Task: estimate the ML-r2SCAN shifted to the HSE06 gap + SOC result for KBiMgSe₃ [P2₁/m, No. 11].
Answer: n(0) 2.7